1. ScSn₂ on top of GaAs(110): ML-r2SCAN energy per unit interface area 0.1 J/m^2
2. TaPd₂ on top of Ge(111): ML-r2SCAN energy per unit interface area 0.3 J/m^2
3. Mo₂B on top of Si(110): ML-r2SCAN energy per unit interface area 1.2 J/m^2
4. Ru₂B₃ on top of H-terminated diamond(110): ML-r2SCAN energy per unit interface area 1.4 J/m^2
5. RhTe₂ on top of BAs(110): ML-r2SCAN energy per unit interface area 1.1 J/m^2
6. Ti₃AlC₂ on top of InP(001): ML-r2SCAN energy per unit interface area -1.0 J/m^2
7. Fe on AlN(10-10): ML-r2SCAN energy per unit interface area 4.6 J/m^2
8. Pd₂B on top of 6H-SiC(0001): ML-r2SCAN energy per unit interface area 1.3 J/m^2
9. Li on 6H-SiC(0001): ML-r2SCAN energy per unit interface area 1.2 J/m^2
10. AuGa₂ on top of ZnO(101̄0): ML-r2SCAN energy per unit interface area 0.7 J/m^2
11. Mo₃Si on top of AlN(0001): ML-r2SCAN energy per unit interface area 2.6 J/m^2
12. TaB₂ on top of Si(001), with Bi segregation: ML-r2SCAN energy per unit interface area 1.5 J/m^2
13. Nb4N5 on ZnO(000-1): ML-r2SCAN energy per unit interface area -0.6 J/m^2
14. Pt₂Ga₃ on top of BP(001): ML-r2SCAN energy per unit interface area 1.0 J/m^2
15. Ti3AlC2 on GaAs(001): ML-r2SCAN energy per unit interface area -0.8 J/m^2
16. OsB₂ on top of Si(111): ML-r2SCAN energy per unit interface area 1.2 J/m^2